compound & functional & remark & work of separation [J/m²] \\
\hline
P-3m1 Nd2O2Se(0001) on Cmcm YGe(001) & ML-r2SCAN+rVV10 & this method failed a lab check & 1.25 \\
CoAsS(010) [Pca2$_1$]/IrO$_2$(100) [P4$_2$/mnm] & ML-r2SCAN+rVV10 & this method failed a lab check & 1.84 \\
ErMg(110) [Pm$\bar{3}$m]/HfO$_2$(100) [Pca2$_1$] & ML-r2SCAN+rVV10 & this method failed a lab check & 2.29 \\
TlI(001) [Cmcm]/KCl(100) [Fm$\bar{3}$m], coincidence cell 2 & ML-r2SCAN+rVV10 & this method failed a lab check & 0.26 \\
Fm-3m ThSe(100) on F-43m CdTe(110) & ML-r2SCAN+rVV10 & this method failed a lab check & 0.83 \\
ZrC(100) [Fm$\bar{3}$m]/Si(111) [Fd$\bar{3}$m], coincidence cell 3 & ML-r2SCAN+rVV10 & this method failed a lab check & 2.31 \\
I4/mmm Bi2O2Se(103) on Fddd SrN6(011) & ML-r2SCAN+rVV10 & this method failed a lab check & 0.49 \\
IrGe(001) [Pnma]/GeSb$_2$Te$_4$(0001) [R$\bar{3}$m] & ML-r2SCAN+rVV10 & this method failed a lab check & 0.81 \\
PtSi(100) [Pnma]/V$_2$AlC(0001) [P6$_3$/mmc] & ML-r2SCAN+rVV10 & this method failed a lab check & 4.61 \\
P6/mmm LaCu2(10-11) on I4/mmm Ca4Bi2O(001) & ML-r2SCAN+rVV10 & this method failed a lab check & 1.09 \\
Gd$_3$NbO$_7$(100) [Cmcm]/SiC(110) [F$\bar{4}$3m] & ML-r2SCAN+rVV10 & this method failed a lab check & 1.93 \\
LaOS(111) [Cmce]/BN(110) [F$\bar{4}$3m] & ML-r2SCAN+rVV10 & this method failed a lab check & 0.70 \\
Ni$_3$Se$_2$(10$\bar{1}$1) [R32]/Bi$_2$TeO$_6$(111) [Cmce] & ML-r2SCAN+rVV10 & this method failed a lab check & 0.87 \\
Ti$_3$Al(0001) [P6$_3$/mmc]/Pt$_3$Ge(101) [I4/mcm] & ML-r2SCAN+rVV10 & this method failed a lab check & 5.06 \\
MoB$_2$(10$\bar{1}$4) [R$\bar{3}$m]/SrCaGe(100) [Pnma] & ML-r2SCAN+rVV10 & this method failed a lab check & 1.52 \\
PdSi(011) [Pnma]/MnBi(10$\bar{1}$0) [P6$_3$/mmc] & ML-r2SCAN+rVV10 & this method failed a lab check & 1.48 \\